Approximate values from a learned model for possibly hypothetical materials

compound & functional & predicted band gap Eg of the first layer [eV] \\
\hline
Zn0.3125Cd0.6875Se/InP heterojunction, pseudomorphic on InP(001) & ML-HSE06+SOC & 1.54 \\
Zn0.625Cd0.375Se/Hg0.1875Cd0.6875Mg0.125S0.875Se0.125 on Zn0.625Cd0.375Se(001) & ML-HSE06+SOC & 1.85 \\
Hg0.625Mg0.375Se/Hg0.6875Mg0.3125Se0.8125Te0.1875 heterojunction, pseudomorphic on GaSb(001) & ML-HSE06+SOC & 0.88 \\
InAs0.3125P0.6875/InP heterojunction, pseudomorphic on GaAs(001) & ML-HSE06+SOC & 1.04 \\